Estimated by a model fitted to DFT

Q: What does estimated r2SCAN+rVV10 give for Pm-3m ScPt(110) on P63/mmc Ru(0001)?
A: The work of separation per unit area is 3.7 J/m².